These calculated values have been blurred a little, so none is exact

Calculations on Ta at a Hf site beside Ba on the Hf site in monoclinic HfO2 with approximate HSE06 yield a depth of the -2/-3 level below the CBM of 0.42 eV.